Estimates for ideal, clean interfaces

Crystal & Functional & Remark & Result \\
\hline
W$_2$B(101) [I4/mcm]/NbPd$_3$(112) [I4/mmm] & ML-r2SCAN+rVV10 & - & interface separation energy 4.37 J m⁻² \\
Nb$_2$Se(001) [C2/m]/Ag$_4$SiO$_4$(111) [P4$_2$/n] & ML-r2SCAN+rVV10 & this method failed a lab check: work of separation & interface separation energy 1.45 J m⁻² \\
film of NiAl(110) on IrO$_2$(101) & ML-r2SCAN+rVV10 & this method has passed no lab check, and failed one on pairs that react & work of interfacial separation per unit area 3.43 J m⁻² \\
Fm-3m Ni(110) on P63/mmc Os(10-11) & ML-r2SCAN+rVV10 & - & interface separation energy 5.3 J m⁻² \\
Ca(001) on Ta-ended TaN(0001) (tungsten carbide structure) & ML-r2SCAN+rVV10 & this method has passed no lab check, and failed one on pairs that react & work of interfacial separation per unit area 2.49 J m⁻² \\
Nb$_3$Pt(110) [Pm$\bar{3}$n]/ZnS(100) [F$\bar{4}$3m] & ML-r2SCAN+rVV10 & this method failed a lab check: work of separation & interface separation energy 2.82 J m⁻² \\
Im-3m Ta(100) on Fd-3m Si(110) & ML-r2SCAN+rVV10 & this method failed a lab check: work of separation & interface separation energy 4.36 J m⁻² \\
PtCoO$_2$(11$\bar{2}$0) [R$\bar{3}$m]/Ag$_2$F(01$\bar{1}$1) [P$\bar{3}$m1] & ML-r2SCAN+rVV10 & - & interface separation energy 1.95 J m⁻² \\
FePt(100) [P4/mmm]/Ru(10$\bar{1}$0) [P6$_3$/mmc] & ML-r2SCAN+rVV10 & - & interface separation energy 4.44 J m⁻² \\
film of Fe(110) on BeAl$_2$O$_4$(100) & ML-r2SCAN+rVV10 & this method failed a lab check: a work of adhesion's change between two substrates & work of interfacial separation per unit area 1.76 J m⁻² \\
YSi$_2$(001) [I4$_1$/amd]/MnTe(10$\bar{1}$0) [P6$_3$/mmc] & ML-r2SCAN+rVV10 & this method failed a lab check: work of separation & interface separation energy 0.8 J m⁻² \\
I4/mmm TiAl3(001) on Im-3m Na(100) & ML-r2SCAN+rVV10 & - & interface separation energy 1 J m⁻² \\